Predictions of a model fitted to DFT for materials that may not exist (not simulated directly)

Calculations on the Hg₀.₂₅Zn₀.₇₅Se₀.₆₂₅Te₀.₃₇₅/Al₀.₀₆₂₅In₀.₉₃₇₅P heterojunction (substrate: InP(110)) with ML-HSE06 with spin–orbit coupling (remark: this method failed a lab check) yield a VBO (Hg₀.₂₅Zn₀.₇₅Se₀.₆₂₅Te₀.₃₇₅ − In₀.₉₃₇₅Al₀.₀₆₂₅P) of 0.23 eV.
With ML-HSE06 with spin–orbit coupling, we obtain for the Cd₀.₆₂₅Zn₀.₃₇₅Se/Ga₀.₁₂₅In₀.₈₇₅P heterojunction (substrate: AlAs₀.₅Sb₀.₅(001)) (remark: this method failed a lab check) a VBO (Zn₀.₃₇₅Cd₀.₆₂₅Se − In₀.₈₇₅Ga₀.₁₂₅P) of -0.42 eV.
With ML-HSE06 with spin–orbit coupling, we obtain for the CdSe₀.₆₈₇₅S₀.₃₁₂₅/In₀.₄₃₇₅Al₀.₀₆₂₅Ga₀.₅As₀.₈₇₅Sb₀.₁₂₅ heterojunction (substrate: AlAs₀.₂₅Sb₀.₇₅(001)) (remark: this method failed a lab check) a VBO (CdS₀.₃₁₂₅Se₀.₆₈₇₅ − In₀.₄₃₇₅Al₀.₀₆₂₅Ga₀.₅As₀.₈₇₅Sb₀.₁₂₅) of -1.12 eV.
With ML-HSE06 with spin–orbit coupling, we obtain for the InSb₀.₀₆₂₅As₀.₉₃₇₅/CdSe₀.₅S₀.₅ heterojunction (substrate: InP(001)) (remark: this method failed a lab check) a VBO (InAs₀.₉₃₇₅Sb₀.₀₆₂₅ − CdS₀.₅Se₀.₅) of 1.22 eV.
With ML-HSE06 with spin–orbit coupling, we obtain for the Ga₀.₅In₀.₅As/Al₀.₁₂₅Ga₀.₈₇₅As₀.₆₂₅Sb₀.₃₇₅ heterojunction (substrate: GaAs(001)) (remark: this method failed a lab check) a VBO (In₀.₅Ga₀.₅As − Al₀.₁₂₅Ga₀.₈₇₅As₀.₆₂₅Sb₀.₃₇₅) of -0.31 eV.
With ML-HSE06 with spin–orbit coupling, we obtain for the GaSb₀.₆₂₅As₀.₃₇₅/In₀.₂₅Ga₀.₇₅As₀.₆₂₅Sb₀.₃₇₅ heterojunction (substrate: GaAs(001)) (remark: this method failed a lab check) a VBO (GaAs₀.₃₇₅Sb₀.₆₂₅ − In₀.₂₅Ga₀.₇₅As₀.₆₂₅Sb₀.₃₇₅) of 0.14 eV.
With ML-HSE06 with spin–orbit coupling, we obtain for the Ga₀.₃₇₅Al₀.₆₂₅Sb/Al₀.₅In₀.₅As heterojunction (substrate: InP(110)) (remark: this method failed a lab check) a VBO (Al₀.₆₂₅Ga₀.₃₇₅Sb − In₀.₅Al₀.₅As) of 0.96 eV.
Calculations on the Ga₀.₀₆₂₅In₀.₉₃₇₅As/AlSb heterojunction (substrate: InAs(001)) with ML-HSE06 with spin–orbit coupling (remark: this method failed a lab check) yield a VBO (In₀.₉₃₇₅Ga₀.₀₆₂₅As − AlSb) of -0.22 eV.
Calculations on AlSb/In0.1875Al0.8125As0.5Sb0.5 on GaSb(001) with ML-HSE06 with spin–orbit coupling (remark: this method failed a lab check) yield a VBO (AlSb − In₀.₁₈₇₅Al₀.₈₁₂₅As₀.₅Sb₀.₅) of 0.16 eV.
With ML-HSE06 with spin–orbit coupling, we obtain for the In₀.₁₈₇₅Al₀.₃₁₂₅Ga₀.₅As/GaP₀.₆₈₇₅As₀.₃₁₂₅ heterojunction (substrate: GaAs(001)) (remark: this method failed a lab check) a VBO (In₀.₁₈₇₅Al₀.₃₁₂₅Ga₀.₅As − GaAs₀.₃₁₂₅P₀.₆₈₇₅) of 0.09 eV.
Calculations on the AlP/GaSb₀.₁₈₇₅P₀.₈₁₂₅ heterojunction (substrate: Al₀.₁₂₅Ga₀.₈₇₅P(001)) with ML-HSE06 with spin–orbit coupling (remark: this method failed a lab check) yield a VBO (AlP − GaP₀.₈₁₂₅Sb₀.₁₈₇₅) of -1.25 eV.
Calculations on the Al₀.₈₇₅In₀.₁₂₅N/Al₀.₉₃₇₅In₀.₀₆₂₅N heterojunction (substrate: GaN(0001)) with ML-HSE06 with spin–orbit coupling (remark: this method failed a lab check) yield a VBO (In₀.₁₂₅Al₀.₈₇₅N − In₀.₀₆₂₅Al₀.₉₃₇₅N) of 0.07 eV.
Calculations on the Al₀.₅₆₂₅In₀.₄₃₇₅As/In₀.₃₇₅Ga₀.₆₂₅As₀.₈₇₅P₀.₁₂₅ heterojunction (substrate: Si₀.₂₅Ge₀.₇₅(001)) with ML-HSE06 with spin–orbit coupling (remark: this method failed a lab check) yield a VBO (In₀.₄₃₇₅Al₀.₅₆₂₅As − In₀.₃₇₅Ga₀.₆₂₅As₀.₈₇₅P₀.₁₂₅) of -0.24 eV.
With ML-HSE06 with spin–orbit coupling, we obtain for the Hg₀.₃₁₂₅Zn₀.₃₇₅Cd₀.₃₁₂₅Se/Ga₀.₃₁₂₅In₀.₆₈₇₅P heterojunction (substrate: InP(001)) (remark: this method failed a lab check) a VBO (Hg₀.₃₁₂₅Zn₀.₃₇₅Cd₀.₃₁₂₅Se − In₀.₆₈₇₅Ga₀.₃₁₂₅P) of -0.18 eV.
Calculations on the Ga₀.₇₅In₀.₂₅N/Ga₀.₈₁₂₅Al₀.₁₈₇₅N heterojunction (substrate: In₀.₁₈₇₅Ga₀.₈₁₂₅N(0001)) with ML-HSE06 with spin–orbit coupling (remark: this method failed a lab check) yield a VBO (In₀.₂₅Ga₀.₇₅N − Al₀.₁₈₇₅Ga₀.₈₁₂₅N) of 0.22 eV.
With ML-HSE06 with spin–orbit coupling, we obtain for the Mg₀.₃₁₂₅Hg₀.₆₈₇₅S/In₀.₂₅Al₀.₇₅As₀.₇₅P₀.₂₅ heterojunction (substrate: GaAs(001)) (remark: this method failed a lab check) a VBO (Hg₀.₆₈₇₅Mg₀.₃₁₂₅S − In₀.₂₅Al₀.₇₅As₀.₇₅P₀.₂₅) of -0.59 eV.